Surrogate-model predictions

According to ML-predicted r2SCAN+rVV10, the LaH₂(111)/Nb₃B₄(001) interface has a work of separation of 2.42 J/m².

According to ML-predicted r2SCAN+rVV10, the ThNi₂(10-10)/TaC(100) interface has a work of separation of 3.05 J/m².